Estimated by a model fitted to DFT

* cubic BaTe(100)/tetragonal Bi2MgO6(100): ML-predicted r2SCAN+rVV10 work of separation (WoS) 1.6 J/m^2
* hexagonal MnAs(10-10)/tetragonal TiGa3(112): ML-predicted r2SCAN+rVV10 work of separation (WoS) 1.75 J/m^2
* tetragonal Ir3Si(001)/orthorhombic Ta3N5(110): ML-predicted r2SCAN+rVV10 (remark: this method failed a lab check: work of separation) work of separation (WoS) 2.59 J/m^2
* cubic CuAu3(110)/rhombohedral PtCoO2(01-12): ML-predicted r2SCAN+rVV10 work of separation (WoS) 1.73 J/m^2
* tetragonal Sn(110)/hexagonal Ti2AlC(0001): ML-predicted r2SCAN+rVV10 work of separation (WoS) 3.26 J/m^2
* tetragonal Cr5B3(101)/cubic YPt3(110): ML-predicted r2SCAN+rVV10 work of separation (WoS) 4.71 J/m^2
* Fm-3m Au(100) on P63mc CdSe(10-10): ML-predicted r2SCAN+rVV10 (remark: this method failed a lab check: work of separation) work of separation (WoS) 1 J/m^2
* cubic ErMg(111)/cubic YRh2(111): ML-predicted r2SCAN+rVV10 work of separation (WoS) 3.76 J/m^2